formula & space group & theory & Debye temperature [K] \\
\hline
Al1 As4 Ge3 Sr2 & P-4m2, No. 115 & ML-r2SCAN & 246 \\
In3 Mo1 Re8 Si3 Ti9 & C2/m, No. 12 & ML-r2SCAN & 409 \\
Au3 Cu3 Ge9 Sb24 Sr1 & P4/mmm, No. 123 & ML-r2SCAN & 224 \\
ordered PdIn₀.₅Ga₀.₅ & Pmm2, No. 25 & ML-r2SCAN & 262 \\
Tl2Se3 & P21/c & ML-r²SCAN+rVV10 & 115 \\
Ag1 Cs1 O6 & P-1, No. 2 & ML-r²SCAN+rVV10 & 172 \\
Cl2 O9 Sr2 Ti4 & C2/m, No. 12 & ML-r2SCAN & 457 \\
C1 Co3 Ti1 & Pm-3m, No. 221 & ML-r2SCAN & 580 \\
Li4Y2AgP4 & Fm-3m & ML-r2SCAN & 425 \\
Ba2 O6 Rh1 Ti1 & Fm-3m, No. 225 & ML-r2SCAN & 550 \\
Cr1 La2 Sc1 Te6 & P2₁/c, No. 14 & ML-r2SCAN & 216 \\
ZrAl8Cu3Ir24 & P21 & ML-r2SCAN & 385 \\
G-phase Nb₆Co₁₆Ge₇ & - & ML-r2SCAN & 498 \\
Ag1 O6 Sb1 W1 & P-31c, No. 163 & ML-r2SCAN & 262 \\
Sr6Bi3BIrO18 & P4mm & ML-r2SCAN & 369 \\
Bi3 Cu1 Ga3 Pd2 & P-62m, No. 189 & ML-r2SCAN & 174 \\
ordered Ba₀.₅SrCa₀.₅Si₃ & C222, No. 21 & ML-r2SCAN & 354 \\
B1 Cr3 Ge1 N1 Zr18 & Cmcm, No. 63 & ML-r2SCAN & 325 \\
Ir2 La2 Ni1 & Immm, No. 71 & ML-r2SCAN & 181 \\
Au1 Ga3 Ir1 Mg1 Y3 & P-6, No. 174 & ML-r2SCAN & 284 \\
BaZn2Sn2O7 & I4/mmm & ML-r2SCAN & 480 \\
C₁₈H₁₈Sc₂N₂O₂₂ & P-1, No. 2 & ML-r²SCAN+rVV10 & 393 \\
In1 Rh2 Si1 & Pmmn, No. 59 & ML-r2SCAN & 343 \\
Cd2 Nd2 O7 Si1 & P-42₁m, No. 113 & ML-r2SCAN & 359 \\